ML-r²SCAN+rVV10 gives In(101) in contact with BaWO4(101) a spacing of 2.77 Å.